# Predictions of a model fitted to DFT for known or invented materials (not first-principles results)

Calculations on KLuSe2 (R-3m) with ML-r2SCAN yield a maximum phonon gap of 0 1/cm.
With ML-r²SCAN+rVV10, we obtain for V3W3Si2 (R32) a μ_0M_s of 0.030 T.